Estimates, from a fitted model

ML-estimated highest phonon frequency [cm⁻¹]:
OsFeBa₂O₆ = 720
Hg₂BBrO₃ = 1300
Ta₃FeCa₃O₁₂ = 860
LiZn₀.₁Ga₀.₉ = 400
CoSrO₂ = 620
Co₅Tm₆Rb₂O₁₅ = 660
Sm₂Nd₄O₉ = 550
Cmcm FeP₀.₁As₀.₉O₄ = 1000
ErFe₀.₃Bi₀.₇O₃ = 680
InS₂ = 420
Rb₃SeO₈ = 920
Rb₂LiMnC₆N₆ = 2100
InCs₂LiBr₆ = 240
ZnCeGe = 230
CrV4Se8 = 330
NaCClO = 1600